Approximate values from a learned model for possibly hypothetical materials (not first-principles results).

Task: estimate the ML-r2SCAN result for Y2IrAu3Sn4 [P-4m2].
Answer: estimated band gap E_g 0.00 eV

Task: estimate the ML-r2SCAN+U result for ZnCuTiO4 [Imma].
Answer: estimated band gap E_g 1.62 eV

Q: What does ML-r2SCAN give for Ba3LaHfZn2Au [R3m]?
A: The estimated band gap E_g is 0.00 eV.

Q: What does ML-r2SCAN+rVV10 give for LaZnN2 [Amm2]?
A: The estimated band gap E_g is 0.00 eV.